Machine-learning estimates, not calculations

crystal; space group; system; functional; remark; result
zinc-blende GaAs; F-43m; Al on Ga's site next to Ga on As's site; ML-HSE06; -; E_bind ((Al_{Ga}-Ga_{As})^-1 from Al_{Ga}^0 + Ga_{As}^-1, energy released on pairing) 0.1 eV
beta-silicon nitride; P6_3/m; complex formed by a beryllium atom occupying a silicon lattice site and a titanium atom occupying a silicon lattice site; ML-HSE06; shallow levels aren't counted; E_CBM - E(-2/-3) 0.88 eV
sapphire (alumina); -; complex formed by a tantalum atom occupying an aluminum lattice site and an oxygen-site vacancy; surrogate HSE06; shallow levels aren't counted; E_CBM - E(-2/-3) 0.26 eV
2H-MoS2; P63/mmc; As on S's site next to Ti on Mo's site; ML-predicted HSE06; -; E_bind ((As_{S}-Ti_{Mo})^-2 from As_{S}^-1 + Ti_{Mo}^-1, energy released on pairing) -0.27 eV
zinc-blende SiGe; -; complex formed by an arsenic atom occupying a silicon lattice site and an oxygen atom occupying a silicon lattice site, alloy in an ordered configuration; ML-HSE06; -; E_bind ((As_{Si}-O_{Si})^-1 from As_{Si}^+1 + O_{Si}^-2, energy released on pairing) 0.91 eV
zircon (ZrSiO4); -; complex formed by a nitrogen atom occupying an oxygen lattice site and a titanium atom occupying a silicon lattice site; ML-HSE06; shallow levels aren't counted; E_CBM - E(-1/-2) 0.64 eV
hexagonal lanthanum oxide; -; complex formed by a lanthanum-site vacancy and copper at an interstitial site; surrogate HSE06; -; E_bind (neutral pair from neutral constituents, energy released on pairing) 6.36 eV
monoclinic hafnium oxide; P2_1/c; barium hopping between interstitial positions, monoclinic, q=+2; ML-r2SCAN; -; migration barrier 2.13 eV
cubic carbon; Fd-3m; complex formed by a scandium substitutional and interstitial carbon; surrogate HSE06; shallow levels aren't counted; E(+2/+1) - E_VBM 1.1 eV
aluminum nitride; -; complex formed by a manganese atom occupying an aluminum lattice site and a silicon atom occupying a nitrogen lattice site; ML-estimated HSE06; -; E_bind ((Mn_{Al}-Si_{N})^+2 from Mn_{Al}^+1 + Si_{N}^+1, energy released on pairing) 1.72 eV
bixbyite scandium oxide; -; complex formed by an oxygen-site vacancy and nickel at an interstitial site; estimated HSE06; shallow levels aren't counted; E(-1/-2) - E_VBM 5.51 eV
silicon; -; complex formed by lithium at an interstitial site and manganese at an interstitial site; ML-estimated HSE06; shallow levels aren't counted; E(+2/+1) - E_VBM 0.62 eV
alpha-quartz SiO2; P3221; Br on O's site next to Y on Si's site; surrogate HSE06; -; E_bind (neutral pair from neutral constituents, energy released on pairing) 6.01 eV
zinc oxide; -; complex formed by a carbon atom occupying a zinc lattice site and chromium at an interstitial site; estimated HSE06; -; E_bind ((C_{Zn}-Cr_{i})^+1 from C_{Zn}^0 + Cr_{i}^+1, energy released on pairing) 2.1 eV
monoclinic IGZO; P2/m; complex formed by an oxygen-site vacancy and beryllium at an interstitial site, alloy in an ordered configuration; ML-predicted HSE06; -; E_bind (neutral pair from neutral constituents, energy released on pairing) 0.64 eV
4H-SiC; P63mc; Au on Si's site next to C on Si's site; surrogate HSE06; shallow levels aren't counted; E_CBM - E(-2/-3) 0.15 eV
bixbyite In2O3; Ia-3; Be on In's site next to W on In's site; estimated HSE06; -; E_bind ((Be_{In}-W_{In})^+2 from Be_{In}^-1 + W_{In}^+3, energy released on pairing) 1.45 eV
wurtzite GaN; P63mc; Ba on Ga's site next to interstitial F; estimated HSE06; shallow levels aren't counted; E_CBM - E(-1/-2) 1.45 eV
diamond-cubic Ge; Fd-3m; N on Ge's site next to P on Ge's site; estimated HSE06; -; E_bind (E_F at the VBM, energy released on pairing) 0.42 eV
h-BN; P63/mmc; Ga on B's site next to Re on B's site; ML-estimated HSE06; -; E_bind ((Ga_{B}-Re_{B})^-1 from Ga_{B}^0 + Re_{B}^-1, energy released on pairing) 0.9 eV
HfSiO4; I41/amd; Ti on Hf's site next to interstitial C; surrogate HSE06; shallow levels aren't counted; E(-1/-2) - E_VBM 5.06 eV
2H-WSe2; P63/mmc; P on Se's site next to Zn on W's site; estimated HSE06; -; E_bind ((P_{Se}-Zn_{W})^-3 from P_{Se}^-1 + Zn_{W}^-2, energy released on pairing) -0.85 eV
tetragonal strontium titanate; -; complex formed by a gallium atom occupying a strontium lattice site and a hafnium atom occupying a strontium lattice site; ML-HSE06; -; E_bind ((Ga_{Sr}-Hf_{Sr})^0 from Ga_{Sr}^-1 + Hf_{Sr}^+1, energy released on pairing) 0.13 eV
monoclinic HZO; Pc; complex formed by a scandium atom occupying a zirconium lattice site and a hafnium-site vacancy, alloy in an ordered configuration; ML-HSE06; -; E_bind ((Sc_{Zr}-V_{Hf})^-5 from Sc_{Zr}^-1 + V_{Hf}^-4, energy released on pairing) -0.49 eV